{"formula": "Mo2Cu4GaInO11", "sg": "P-42m, no. 111", "xc": "ML-r2SCAN meta-GGA", "G-modulus [GPa]": 28.6}
{"formula": "LiZn(CO3)(OH)", "sg": "Pmn21", "case": "Ni on Zn's site", "xc": "ML-r2SCAN with HSE06 band edges", "remark": "further charges may be stable", "E(+1/0) - E_VBM [eV]": 1.11}
{"formula": "YScAl2O6", "sg": "P-3m1", "xc": "ML-r2SCAN meta-GGA", "low-frequency dielectric constant": 15.5}
{"formula": "monolayer GeSe on ZrN(100)", "xc": "ML-r2SCAN+rVV10 with HSE06 band edges", "remark": "this method failed a lab check", "electron barrier height [eV]": 0.27}